Approximate values from a learned model for possibly hypothetical materials (not simulated directly)

TlBi(SO4)2 [R-3] / ML-DFT (r2SCAN) / C12: 23 GPa
tetragonal CuLi2SeS2 [P4/n], temperature: 300 K / ML-DFT (r2SCAN) / volumetric heat capacity at constant volume: 2.0 MJ/(m³ K)